Estimated by a model fitted to DFT

We ran surrogate HSE06 on the nearest-neighbour configuration of S at a site normally held by C and an interstitial K atom in 4H-SiC (space group P63mc) and found that its binding energy of the pair in charge state +1 is 0.4 eV.
When Se occupying one O site with La on the Mg sublattice as its nearest neighbour in rock-salt MgO is calculated with surrogate HSE06, the binding energy of the pair in charge state +2 is -0.3 eV.
We ran ML-estimated HSE06 on the Cd_Zr substitutional defect as a nearest neighbour of a single C atom replacing O in monoclinic ZrO2 (space group P21/c) and found that its binding energy (positive if they attract) (Fermi level at mid-gap) is 3.13 eV.
When interstitial F next to interstitial Li in wurtzite GaN is calculated with estimated HSE06, the association energy for F_i(-1) + Li_i(+1) → F_i–Li_i(0) is 0.91 eV.
We ran ML-HSE06 on a complex of As substituting for Hf and Na replacing a Zr atom in Hf0.5Zr0.5O2 in hafnia's polar orthorhombic form, with Hf and Zr in alternate (001) planes and found that its association energy for As_Hf(-1) + Na_Zr(-3) → As_Hf–Na_Zr(-4) is 0.01 eV.
When C on O's site next to interstitial Zn in wurtzite ZnO is calculated with surrogate HSE06, the defect-pair binding energy for C_O(0) + Zn_i(+2) → C_O–Zn_i(+2) is 0.71 eV.
We ran ML-estimated HSE06 on platinum replacing a silicon atom beside oxygen substituting for silicon in diamond cubic Si (space group Fd-3m) and found that its pair binding energy for a Fermi level at the conduction band's bottom is 1.88 eV.
When a nearest-neighbor pair of substitutional Te on the O sublattice and substitutional B on the Hf sublattice in monoclinic HfO2 (space group P21/c) is calculated with ML-HSE06, the binding energy of the neutral pair is 3.69 eV.
We ran ML-estimated HSE06 on substitutional sulfur on the arsenic sublattice beside an aluminum atom occupying a gallium site in zinc-blende GaAs (space group F-43m) and found that its binding energy (positive if they attract) (Al_Ga(0) + S_As(+1) → Al_Ga–S_As(+1)) is 0.07 eV.
We ran ML-estimated HSE06 on an interstitial Na atom in the first coordination shell of interstitial H in wurtzite AlN (space group P63mc) and found that its neutral-state association energy is 4.13 eV.
We ran ML-predicted HSE06 on a complex of the W_Hf substitutional defect and the C-on-O substitution at nearest-neighbour separation in hafnon (HfSiO4) and found that its energy gain upon C_O(+4) + W_Hf(+2) → C_O–W_Hf(+6) is -1.72 eV.
When a nearest-neighbor pair of a vacant Si site and Se replacing a Si atom in zinc-blende SiGe (space group F-43m) (an ordered alloy) is calculated with ML-estimated HSE06, the E_B (neutral) is 1.64 eV.